| compound | theory | remark | effective work function [eV] |
|---|---|---|---|
| HfMg deposited on a-ZrO2 | ML-r2SCAN | a learned potential made the glass; this method failed a lab check | 3.57 |
| crystalline Ag3TaN4 deposited on a-HfO2 | ML-r2SCAN | a learned potential made the glass; this method failed a lab check | 4.21 |
| crystalline Hf3PtC4 on amorphous ZrO2 | ML-r2SCAN | a learned potential made the glass; this method failed a lab check | 4.27 |
| crystalline AgTi on amorphous Al2O3 | ML-r2SCAN | a learned potential made the glass; this method failed a lab check | 3.82 |
| LaPd on amorphous HfO2 with 4.5 O/nm² between them | ML-r2SCAN | a learned potential made the glass; this method failed a lab check | 3.53 |
| SnMn deposited on a-ZrO2 | ML-r2SCAN | a learned potential made the glass; this method failed a lab check | 4.34 |
| crystalline Zr3AlN4 deposited on a-HfSiO4 | ML-r2SCAN | a learned potential made the glass; this method failed a lab check | 4.26 |
| Pb3Si on amorphous HfO2 | ML-r2SCAN | a learned potential made the glass; this method failed a lab check | 4.11 |
| largely disordered PtY deposited on a-ZrO2, interfacial oxygen 2 nm⁻² | ML-r2SCAN | a learned potential made the glass; this method failed a lab check | 3.48 |
| crystalline Ta3AlN4 on amorphous ZrO2 with 2 O/nm² between them | ML-r2SCAN | a learned potential made the glass; this method failed a lab check | 4.02 |
| Cu3Ca deposited on a-SiO2 | ML-r2SCAN | a learned potential made the glass; this method failed a lab check | 3.14 |
| W3Cd deposited on a-Al2O3, interfacial oxygen 4.5 nm⁻² | ML-r2SCAN | a learned potential made the glass; this method failed a lab check | 4.59 |
| Bi3Nb deposited on a-SiO2 | ML-r2SCAN | a learned potential made the glass; this method failed a lab check | 4.10 |
| crystalline W3TiC4 deposited on a-Al2O3 | ML-r2SCAN | a learned potential made the glass; this method failed a lab check | 4.18 |
| crystalline In3CrC4 deposited on a-ZrO2 | ML-r2SCAN | a learned potential made the glass; this method failed a lab check | 3.92 |
| Al3Ta deposited on a-SiO2 | ML-r2SCAN | a learned potential made the glass; this method failed a lab check | 3.98 |
| crystalline Mo3TiN4 on amorphous Al2O3 | ML-r2SCAN | a learned potential made the glass; this method failed a lab check | 3.62 |
| crystalline Ir3Ti deposited on a-ZrO2 | ML-r2SCAN | a learned potential made the glass; this method failed a lab check | 4.54 |
| BaSb deposited on a-HfO2 | ML-r2SCAN | a learned potential made the glass; this method failed a lab check | 3.43 |
| crystalline TaWN2 deposited on a-Al2O3 | ML-r2SCAN | a learned potential made the glass; this method failed a lab check | 4.83 |
| largely disordered Ni3Zr on amorphous HfO2 with 7 O/nm² between them | ML-r2SCAN | a learned potential made the glass; this method failed a lab check | 4.25 |
| crystalline Pd3Ir deposited on a-HfO2 | ML-r2SCAN | a learned potential made the glass; this method failed a lab check | 5.08 |
| WTc deposited on a-Al2O3, interfacial oxygen 4.5 nm⁻² | ML-r2SCAN | a learned potential made the glass; this method failed a lab check | 4.65 |
| SrZr on amorphous SiO2 | ML-r2SCAN | a learned potential made the glass; this method failed a lab check | 2.88 |